- Ca$_{6}$TaCo$_{9}$Ag$_{3}$Ge$_{12}$W$_{8}$ (C2, #5): ML-DFT-r2SCAN ħω_p 1.44 eV
- (100) GaLaRaS$_{4}$ surface (P-4b2, #117), from the bulk band edges: ML-DFT-HSE06 IP 6.13 eV
- Immm Na2PtO2(011) on P3121 Te(10-10): ML-r2SCAN+rVV10 with HSE06 band edges valence-band edge of Na$_{2}$PtO$_{2}$ above that of Te -0.40 eV
- IrMnTiSi (F-43m, #216): ML-DFT-r2SCAN (remark: without LO-TO splitting) maximum zone-center phonon frequency (no LO-TO splitting) 320 1/cm
- Ge/Ge$_{0.21875}$Si$_{0.78125}$ interface grown on AlAs$_{0.6875}$P$_{0.3125}$(001): ML-HSE06 with spin–orbit coupling (remark: this method failed a lab check) conduction-band edge of Si$_{0.78125}$Ge$_{0.21875}$ above that of Ge -0.53 eV
- Mo$_{2}$VCsS$_{6}$ (P-62m, #189), temperature: 300: ML-r2SCAN+rVV10 lattice contribution to the thermal conductivity at 300 K (directional average, single isotope per element, r2SCAN + BTE) 9.1 W/mK
- Nd$_{5}$NSe$_{4}$ (R-3m, #166): ML-DFT-r2SCAN G 44.0 GPa
- a-Ge$_{0.6}$Lu$_{0.4}$O$_{1.8}$–single-layer MoS$_{2}$ interface: ML-r2SCAN with hybrid band edges (remark: a learned potential made the glass; this method failed a lab check) conduction band offset (Ge$_{0.6}$Lu$_{0.4}$O$_{1.8}$ relative to MoS$_{2}$) 1.37 eV